Output of a DFT surrogate for real and hypothetical materials:

## Zr9Ta2Ti9Tl2O42 in No. 81
ML-r2SCAN results
predicted band-gap energy: 2.50 eV

## amorphous Si18Sb10Se72
ML-r2SCAN+rVV10 results
remark: a learned potential made the glass
formation energy: -0.25 eV/atom

## Sr0.5Pb0.5TiO3/CaSnO3 interface, coherently strained to (001)-oriented NaTa0.5Sb0.5O3
an ML model of a dielectric-dependent hybrid + spin-orbit coupling results
remark: this method failed a lab check
conduction-band offset (second layer minus the first layer): 0.78 eV

## CuZn(110) on Si3N4(10−10) (β-silicon nitride structure)
ML-r2SCAN+rVV10 results
remark: this method failed a lab check
work of separation (WoS): 1.91 J/m²

## MgBe2N2(010) slab in No. 57
ML-r2SCAN results
ionisation energy: 4.20 eV

## Y5Cu2Te2(10-14) slab in No. 152
ML-r2SCAN+rVV10 results
vacuum work function: 3.24 eV

## YTaO4 in No. 14
ML-r2SCAN+rVV10, averaged at 300 K results
⟨m_h*⟩: 2.89 m_0

## amorphous La89Sr11 oxide
ML-r2SCAN with HSE06's shift results
remark: a learned potential made the glass; this method failed a lab check
predicted Tauc gap energy E_T: 4.76 eV

## C11H12FNO3 in P-1
ML-r2SCAN+rVV10 results
conduction-band effective mass: 7.1 m_0

## Ba2MnF2 in I4/mmm, (102) surface
ML-r2SCAN results
vacuum work function: 2.09 eV

## Nb3In on an AlN(000-1) substrate
ML-r2SCAN with HSE06 band edges results
remark: this method failed a lab check
n-type Schottky barrier: 1.91 eV

## V3Mo2Ge in No. 123
ML-r2SCAN results
G-modulus: 88 GPa